Machine-learning estimates, not calculations

LiO(10-10) [P6₃/mmc] on Bi₂O₂S(110) [Pnnm]
functional: estimated r2SCAN+rVV10
work of interfacial separation: 0.4 J/m2

CaTi₂O₄(001) [Cmcm] on InF₃(0001) [R-3c]
functional: estimated r2SCAN+rVV10
remark: this method failed a lab check: work of separation
work of interfacial separation: 2.6 J/m2

P21/m TiS3(001) on P41212 SiO2(001)
functional: estimated r2SCAN+rVV10
work of interfacial separation: 0.4 J/m2

film of AgMg(110) on In₂O₃(01−12) (corundum type)
functional: estimated r2SCAN+rVV10
remark: this method failed a lab check: a work of adhesion's change between two substrates
work of separation (WoS): 1.8 J/m2

TaNi₃(001) [Pmmn] on Sr₄P₂O(101) [I4/mmm]
functional: estimated r2SCAN+rVV10
remark: this method failed a lab check: work of separation
work of interfacial separation: 2 J/m2

Pd₃Sn(111) [Pm-3m] on SrTiO₃(110) [Pm-3m]
functional: estimated r2SCAN+rVV10
remark: this method failed a lab check: work of separation
work of interfacial separation: 0.9 J/m2

Ta(110) [Im-3m] on Ag₃AsS₄(010) [Pmn2₁]
functional: estimated r2SCAN+rVV10
remark: this method failed a lab check: work of separation
work of interfacial separation: 3.5 J/m2

Pb(111) [Fm-3m] on Nb₂GaC(10-10) [P6₃/mmc]
functional: estimated r2SCAN+rVV10
work of interfacial separation: 1.3 J/m2